According to ML-r2SCAN with HSE06 band edges, a substitutional C impurity at the O site in ScNbO4 in No. 13 (remark: further charges may be stable) has a transition level ε(-/0) measured from the VBM of 3.11 eV.